Estimates for ideal, clean interfaces

cubic TbHg(110)/tetragonal AgInSe2(110) interface by ML-predicted r²SCAN+rVV10 (remark: this method failed a lab check: work of separation) => ideal work of separation 1.62 J/m^2
cubic Sr3SnO(100)/orthorhombic IrGe(001) interface by ML-predicted r²SCAN+rVV10 => ideal work of separation 2.02 J/m^2
tetragonal VNi3(001)/tetragonal SrMoO4(001) interface by ML-predicted r²SCAN+rVV10 (remark: this method failed a lab check: work of separation) => ideal work of separation 1.84 J/m^2
cubic Cs2ZrCl6(110)/rhombohedral LaAlO3(11-20) interface by ML-predicted r²SCAN+rVV10 => ideal work of separation 0.64 J/m^2
tetragonal TaNi2(110)/rhombohedral B(10-11) interface by ML-predicted r²SCAN+rVV10 (remark: this method failed a lab check: work of separation) => ideal work of separation 4.76 J/m^2
cubic HoS(100)/tetragonal CuInS2(110) interface by ML-predicted r²SCAN+rVV10 (remark: this method failed a lab check: work of separation) => ideal work of separation 1.18 J/m^2
Sr(111) bonded to N-ended TaN(11−21) (ε-TaN type) by ML-predicted r²SCAN+rVV10 (remark: this method has passed no lab check, and failed one on pairs that react) => ideal work of separation 2.33 J/m^2
trigonal IrGe4(10-10)/tetragonal TiH2(101) interface by ML-predicted r²SCAN+rVV10 => ideal work of separation 1.68 J/m^2